Task: estimate the ML-r2SCAN+rVV10 result for orthorhombic CrTe<sub>3</sub> (chromium tritelluride) (space group Cmcm).
Answer: width of hyperbolic range 0.161 eV

Q: What does ML-r2SCAN meta-GGA give for monoclinic Sc<sub>6</sub>GeSe<sub>2</sub>S<sub>3</sub> (space group C2/m)?
A: The width of hyperbolic range is 0.000 eV.

Q: What does ML-r2SCAN meta-GGA give for Ti2BN (space group R-3m)?
A: The width of hyperbolic range is 0.000 eV.

Task: estimate the ML-r2SCAN meta-GGA result for TaPd4In4 (space group I4/mmm).
Answer: width of hyperbolic range 0.000 eV

Task: estimate the ML-r2SCAN meta-GGA result for tetragonal YGa<sub>14</sub>Co<sub>7</sub>Cu<sub>8</sub>Ni (space group I4/mmm).
Answer: width of hyperbolic range 0.000 eV

Q: What does ML-r2SCAN meta-GGA give for Gd2Y6Mg9Ga12Ge3 (space group P-4m2)?
A: The width of hyperbolic range is 0.000 eV.

Task: estimate the ML-r2SCAN meta-GGA result for orthorhombic YCuGe<sub>2</sub> (space group Cmcm).
Answer: width of hyperbolic range 0.000 eV

Q: What does ML-r2SCAN meta-GGA give for monoclinic Ca<sub>5</sub>Au<sub>6</sub>Si<sub>4</sub> (space group Cm)?
A: The width of hyperbolic range is 0.000 eV.

Q: What does ML-r2SCAN meta-GGA give for monoclinic Sr<sub>3</sub>TaNb<sub>2</sub>N<sub>6</sub> (space group C2/m)?
A: The width of hyperbolic range is 0.042 eV.

Task: estimate the ML-r2SCAN meta-GGA result for tetragonal Ag<sub>2</sub>MnSb (space group P4/mmm).
Answer: width of hyperbolic range 0.000 eV

Q: What does ML-r2SCAN meta-GGA give for hexagonal CdCr<sub>2</sub>Te<sub>2</sub> (space group P-6)?
A: The width of hyperbolic range is 0.002 eV.

Q: What does ML-r2SCAN meta-GGA give for tetragonal CaIn<sub>8</sub> (space group I4/mmm)?
A: The width of hyperbolic range is 0.000 eV.